At the ML-r²SCAN level, a-Mo₆₆Nb₁₅Zn₁₉ (remark: a learned potential made the glass) shows a density of 9.30 g/cm³.
According to ML-r²SCAN+rVV10 with HSE06 band edges, SnSe₂ monolayer/NbN(100) (remark: this method failed a lab check) has an electron barrier of 0.02 eV.
According to ML-r²SCAN+U and HSE06, Na₂Ca₄TiVO₉ (P2₁/c) has an electronic permittivity of 3.73.
According to ML-r²SCAN with HSE06's shift, melt-quenched amorphous 60ZnO–40HfO₂ (mol%) (remark: a learned potential made the glass; this method failed a lab check) has an estimated Tauc gap of 3.87 eV.